Estimates from a network trained on simulations for real and hypothetical materials (not calculations)

formula & symmetry & system & theory & surface energy [J/m2] \\
\hline
(110) P$_{2}$O$_{5}$ surface & P4mm & - & ML-r2SCAN & 0.56 \\
(20$\bar{2}$3) Ga$_{2}$BeInSe surface & P$\bar{6}$m2 & - & ML-r2SCAN & 0.42 \\
(01$\bar{1}$8) La$_{2}$Co$_{3}$In surface & R$\bar{3}$m & - & ML-r2SCAN & 0.90 \\
(121) AgHg$_{2}$InS$_{4}$ surface & I$\bar{4}$ & - & ML-r2SCAN & 0.37 \\
(100) spinel Lu$_{2}$MnS$_{4}$ surface & - & - & ML-r2SCAN+rVV10 & 0.86 \\
(010) Ca$_{3}$Se$_{2}$S surface & Cc & - & ML-r2SCAN+rVV10 & 0.62 \\
(0001) MgBeSeO$_{4}$ surface & R3 & - & ML-r2SCAN & 0.61 \\
(100) Ra$_{2}$Ir$_{3}$O$_{8}$ surface & C2/m & - & ML-r2SCAN & 0.63 \\
(110) Ag$_{3}$Hg$_{2}$Al$_{3}$Te$_{8}$ surface & P$\bar{4}$ & - & ML-r2SCAN & 0.28 \\
(100) Y$_{2}$MgNbGe$_{4}$ surface & Fmm2 & - & ML-r2SCAN & 1.08 \\
KBa3Mg3Al2Ga18 & P23 & (110) surface & ML-r2SCAN & 0.70 \\
Nb2AlN2 & C2/m & (010) surface & ML-r2SCAN & 1.64 \\
La5YGe4 & I4/mcm & (110) surface & ML-r2SCAN & 0.94 \\
Ti3Nb3CrGaO16 & P-42m & (101) surface & ML-r2SCAN & 0.99 \\
PbPr2Se4(1 0 0) surface & I-42d, tetragonal & - & ML-r2SCAN+rVV10 & 0.68 \\
(20$\bar{1}$) ZnAgF$_{4}$ surface & C2/c & - & ML-r2SCAN & 0.45 \\